# Values estimated by a neural network for real and hypothetical materials (not calculations)

Crystal	Symmetry	Theory	Electron band mass [mₑ]
Ca3 Ir1 O6 Zn1	#5	ML-DFT (r2SCAN)	7
Ag2 Al2 Pb1 S3 Se3	#1	ML-DFT (r2SCAN)	0.3